Approximate values from a learned model for known or invented materials (not first-principles results).

Task: estimate the ML-HSE06 result for antisite lithium on the gallium sublattice in LiGa2PSe2 (I-4m2) (remark: further charges may be stable).
Answer: (-/0) acceptor level above the valence band 0.54 eV

Task: estimate the ML-r²SCAN result for HoNiCoO4 (Imma).
Answer: hole effective mass mp* 2.36 m0